Estimated by a model fitted to DFT

formula & symmetry & case & method & remark & result \\
\hline
α-quartz SiO2 & P3221 & N on O's site next to interstitial O & ML-estimated hybrid DFT (HSE06) & shallow levels aren't counted & ε(-/3-) − Ev 6.1 eV \\
zinc-blende GaP & F-43m & interstitial Ni next to interstitial O & estimated hybrid DFT (HSE06) & shallow levels aren't counted & ε(2+/+) − Ev 0.02 eV \\
SiC (silicon carbide) & P6₃mc, hexagonal & vacancy-mediated molybdenum diffusion on the carbon sublattice, 4H, q=-2 & ML-hybrid DFT (HSE06) & - & migration barrier 4.42 eV \\
monoclinic zirconium oxide & - & (Be_Zr–Ca_Zr) defect complex & ML-estimated hybrid DFT (HSE06) & - & association energy (Be_Zr× + Ca_Zr′′ ⇌ (Be_Zr–Ca_Zr)′′, energy cost of separating the pair) 1.27 eV \\